A fitted model's guesses for possibly hypothetical materials (not calculations)

When the interface of PbTiO<sub>3</sub> with Ba<sub>x</sub>Pb<sub>1−x</sub>TiO<sub>3</sub> (x = 0.5) (substrate: PrScO<sub>3</sub>(001)) is calculated with an ML model of a dielectric-dependent hybrid + spin-orbit coupling (remark: this method failed a lab check), the hole barrier from the first layer into the second is 0.32 eV.

When the interface of Ba<sub>x</sub>Sr<sub>1−x</sub>TiO<sub>3</sub> (x = 0.5) with KTaO<sub>3</sub> (substrate: La<sub>0.5</sub>Y<sub>0.5</sub>Ga<sub>0.5</sub>Sc<sub>0.5</sub>O<sub>3</sub>(001)) is calculated with an ML model of a dielectric-dependent hybrid + spin-orbit coupling (remark: this method failed a lab check), the hole barrier from the first layer into the second is 0.48 eV.

When the interface of SrZrO<sub>3</sub> with LaSc<sub>x</sub>In<sub>1−x</sub>O<sub>3</sub> (x = 0.75) (substrate: Ba<sub>0.5</sub>Ca<sub>0.5</sub>Hf<sub>0.25</sub>Sn<sub>0.75</sub>O<sub>3</sub>(001)) is calculated with an ML model of a dielectric-dependent hybrid + spin-orbit coupling (remark: this method failed a lab check), the hole barrier from the first layer into the second is -0.55 eV.

When PbHf0.75Ge0.25O3/BiAl0.25Sc0.75O3 on KNbO3(001) is calculated with an ML model of a dielectric-dependent hybrid + spin-orbit coupling (remark: this method failed a lab check), the hole barrier from the first layer into the second is -0.08 eV.